Surrogate-model predictions

ML-predicted r2SCAN+rVV10 gives Ir (100) (Fm-3m)/P (010) (Cmce) (remark: this method failed a lab check: work of separation) a work of separation W_sep of 3.6 J m⁻².
ML-predicted r2SCAN+rVV10 gives Ag2SeO4 (011) (Fddd)/CuI (110) (F-43m) a work of separation W_sep of 0.58 J m⁻².
ML-predicted r2SCAN+rVV10 gives BaTiF6 (10-10) (R-3m)/SrTe (100) (Fm-3m) a work of separation W_sep of 0.34 J m⁻².
ML-predicted r2SCAN+rVV10 predicts that W (110) (Im-3m)/SrBr2 (100) (P4/n) (remark: this method failed a lab check: work of separation) has a work of separation W_sep of 0.84 J m⁻².
ML-predicted r2SCAN+rVV10 gives TiSi2 (021) (Cmcm)/Cu2ZnGeSe4 (101) (I-42m) (remark: this method failed a lab check: work of separation) a work of separation W_sep of 1.24 J m⁻².
ML-predicted r2SCAN+rVV10 gives TaAs2 (10-1) (C2/m)/La2O3 (0001) (P-3m1) (remark: this method failed a lab check: work of separation) a work of separation W_sep of 0.61 J m⁻².
ML-predicted r2SCAN+rVV10 gives Fm-3m Ca(110) on Fd-3m Lu2Ti2O7(110) (remark: this method failed a lab check: work of separation) a work of separation W_sep of 1.45 J m⁻².
ML-predicted r2SCAN+rVV10 predicts that P6/mmm ThNi2(10-10) on P63/m Nb3Se4(10-10) has a work of separation W_sep of 2.04 J m⁻².
ML-predicted r2SCAN+rVV10 gives Nb5Te4 (110) (I4/m)/VN (100) (Fm-3m) a work of separation W_sep of 0.81 J m⁻².
ML-predicted r2SCAN+rVV10 gives Pm-3n Nb3Ge(100) on R-3m BaGeF6(01-12) (remark: this method failed a lab check: work of separation) a work of separation W_sep of 1.13 J m⁻².
ML-predicted r2SCAN+rVV10 predicts that CrB (111) (Cmcm)/Ti (0001) (P63/mmc) has a work of separation W_sep of 5.42 J m⁻².
ML-predicted r2SCAN+rVV10 gives NdZn (110) (Pm-3m)/TaB (001) (Cmcm) a work of separation W_sep of 3.17 J m⁻².
ML-predicted r2SCAN+rVV10 predicts that CuAl2 (101) (I4/mcm)/Ir2P (100) (Fm-3m) has a work of separation W_sep of 5.17 J m⁻².
ML-predicted r2SCAN+rVV10 predicts that NdHg (111) (Pm-3m)/Cr3C (010) (Pnma) has a work of separation W_sep of 3.55 J m⁻².
ML-predicted r2SCAN+rVV10 gives BiGaO3 (100) (Pcca)/GaN (10-10) (P63mc) a work of separation W_sep of 2.18 J m⁻².
ML-predicted r2SCAN+rVV10 gives Fd-3m ZnFe2O4(100) on Fm-3m CrN(100) a work of separation W_sep of 2.02 J m⁻².